Estimates, from a fitted model

For each compound: ML-estimated band gap [eV]; ML-estimated point of fusion [K]; ML-estimated optical dielectric constant; ML-estimated Debye temperature [K]
Tm(InS2)3: 1.26, 1340, 7.4, 265
K1.101Sr0.998Ce0.001P0.9O4: 7.34, 1628, 2.69, 406
EuGd2Se4: 1.59, 1809, 7.7, 218
BaKSb: 1.22, 1302, 7.6, 172
KLiZnO2: 4.12, 1302, 3.08, 437
orthorhombic RbGdCdTe3 [Cmcm, no. 63]: 2.05, 1292, 6.6, 143
Tl0.9In0.94Sn0.06Se2: 1.54, 995, 8.3, 150
CoFeSeO: 1.46, 1362, 7.6, 261